Machine-learning estimates for possibly hypothetical materials (not simulated directly):

When GeSb2O7 (P4_2/m) is calculated with ML-r²SCAN + SOC, the valence-band spin-splitting strength α_v is 0.0000 eV Å.

We ran ML-r²SCAN on NiIr2Li (C2) and found that its σ_abs/V for a small spherical nanoparticle in water at λ = 700–1350 nm is 2.88 μm²/μm³.

When Ba2CeMnO6 (Fm-3m) is calculated with ML-r²SCAN, the min(E_non-FM) − E_FM is -9 meV per magnetic atom.

We ran ML-r²SCAN on LaCuGe (C2/m) and found that its ω_p,min is 1.70 eV.